Ca$_{2}$NiN$_{2}$ (I4/mmm); ML-r2SCAN meta-GGA; bulk modulus B 93 GPa